Surrogate-model predictions

## CuAu-type InGaAs2, extra N atom between lattice sites immediately neighbouring a single Lu atom replacing In, an ordered alloy
estimated HSE06 results
remark: shallow levels aren't counted
thermodynamic charge transition level (0/-1) from the valence band: 0.5 eV

## C (space group Fd-3m), interstitial F paired with an extra O atom between lattice sites at nearest-neighbour distance
ML-HSE06 results
remark: shallow levels aren't counted
energy of the -1/-3 transition above the valence band top: 5.11 eV

## wurtzite AlN, Co interstitial paired with the Mg-on-Al substitution at nearest-neighbour distance
surrogate HSE06 results
remark: shallow levels aren't counted
thermodynamic +1/0 level above the valence band: 2.26 eV

## θ-Al2O3, S on O's site next to interstitial K
estimated HSE06 results
remark: shallow levels aren't counted
ε(+2/+1) − E_V: 0.81 eV

## 3C-SiC (space group F-43m), Sb on C's site next to interstitial vanadium (V, which isn't a vacancy)
ML-predicted HSE results
remark: shallow levels aren't counted
(+2/+1) defect level above the top of the valence band: 1.56 eV

## beta-Si3N4, substitutional In on the Si site with a single B atom replacing Si as its nearest neighbour
ML-predicted HSE06 results
remark: shallow levels aren't counted
thermodynamic charge transition level (-1/-2) from the valence band: 1.71 eV

## zinc-blende GaAs, Mg on Ga's site next to interstitial N
ML-estimated HSE06 results
remark: shallow levels aren't counted
position of the 0/-1 level above the VBM: 0.71 eV

## HfO2 (space group Pca21), substitutional Ta on the Hf site adjacent to a single Mo atom replacing Hf
surrogate HSE06 results
remark: shallow levels aren't counted
transition level above valence band (-1/-2): 5.11 eV